At the ML model of a dielectric-dependent hybrid + SOC level, K0.5Na0.5Nb0.5Sb0.5O3/K0.5Na0.5NbO3 on LaScO3(001) (remark: this method failed a lab check) shows a hole barrier from the first layer into the second of -0.4 eV.

According to ML-r2SCAN+rVV10 with HSE06 band edges, S on Ti's site in SrAg2TiS4 (space group I-42m) (remark: further charges may be stable) has a transition level above valence band (+1/0) of 0.1 eV.